Estimated by a model fitted to DFT

surrogate r²SCAN+rVV10 gives Ti3AlC (110) on a TiPtSn (110) substrate (remark: this method failed a lab check: work of separation) a work of separation per unit area of 3.9 J/m^2.

surrogate r²SCAN+rVV10 predicts that Li3N (11-20) on a CuRhO2 (10-11) substrate has a work of separation per unit area of 2.5 J/m^2.

surrogate r²SCAN+rVV10 predicts that Pt2Si (112) on a NdRhO3 (100) substrate (remark: this method failed a lab check: work of separation) has a work of separation per unit area of 2.2 J/m^2.

surrogate r²SCAN+rVV10 predicts that Ti2GaN (0001) on a Ta2C (0001) substrate has a work of separation per unit area of 5.8 J/m^2.

surrogate r²SCAN+rVV10 gives In (101) on a Cu (100) substrate a work of separation per unit area of 2.1 J/m^2.

surrogate r²SCAN+rVV10 gives NdCd (100) on a CoGa3 (001) substrate a work of separation per unit area of 3 J/m^2.

surrogate r²SCAN+rVV10 predicts that HoTe (100) on a La2O2S (01-11) substrate (remark: this method failed a lab check: work of separation) has a work of separation per unit area of 0.8 J/m^2.

surrogate r²SCAN+rVV10 predicts that YGe3 (010) on a Ru (10-10) substrate has a work of separation per unit area of 4.7 J/m^2.

surrogate r²SCAN+rVV10 gives Cr3C2 (001) on a tetragonal BaTiO3 (100) substrate (remark: this method failed a lab check: work of separation) a work of separation per unit area of 3.4 J/m^2.

surrogate r²SCAN+rVV10 gives P-3m1 Ti2O(0001) on P6/mmm YSi2(10-11) a work of separation per unit area of 3.4 J/m^2.

surrogate r²SCAN+rVV10 gives monoclinic MoTe2 (001) on a Mo2C (101) substrate a work of separation per unit area of 1.9 J/m^2.

surrogate r²SCAN+rVV10 gives K (100) on an AuZn (110) substrate a work of separation per unit area of 1.1 J/m^2.

surrogate r²SCAN+rVV10 predicts that the TiAl-terminated Ti3AlN (111)/Ni (001) interface (remark: this method has passed no lab check, and failed one on pairs that react) has an interface separation energy of 5.1 J/m^2.

surrogate r²SCAN+rVV10 predicts that the NbC (001)/La (111) interface (remark: this method has passed no lab check, and failed one on pairs that react) has an interface separation energy of 2.5 J/m^2.

surrogate r²SCAN+rVV10 gives Nb3Te (100) on a PbTe (100) substrate (remark: this method failed a lab check: work of separation) a work of separation per unit area of 1.8 J/m^2.

surrogate r²SCAN+rVV10 predicts that NdSb (100) on a Ni3Si (100) substrate has a work of separation per unit area of 2.7 J/m^2.

surrogate r²SCAN+rVV10 predicts that Ti2GaN (0001) on a Ti (10-10) substrate has a work of separation per unit area of 4.5 J/m^2.

surrogate r²SCAN+rVV10 predicts that hexagonal NbN (10-11) on a PtCoO2 (01-12) substrate has a work of separation per unit area of 3.6 J/m^2.

surrogate r²SCAN+rVV10 gives IrSi (101) on a SiC (110) [F-43m] substrate (remark: this method failed a lab check: work of separation) a work of separation per unit area of 3.4 J/m^2.

surrogate r²SCAN+rVV10 gives SrF2 (111) on a TlInSe2 (100) substrate a work of separation per unit area of 0.2 J/m^2.

surrogate r²SCAN+rVV10 gives Ru (0001) on a Hf3Al3C5 (0001) substrate a work of separation per unit area of 4 J/m^2.

surrogate r²SCAN+rVV10 predicts that CuRhO2 (01-12) on a SnO2 (101) substrate has a work of separation per unit area of 1.7 J/m^2.

surrogate r²SCAN+rVV10 predicts that Pm-3n Nb3Au(110) on R-3m Sr3P2O8(01-12) (remark: this method failed a lab check: work of separation) has a work of separation per unit area of 1.8 J/m^2.

surrogate r²SCAN+rVV10 predicts that P63/mmc VP(10-10) on I4/mmm Cs2HgO2(001) (remark: this method failed a lab check: work of separation) has a work of separation per unit area of 0.4 J/m^2.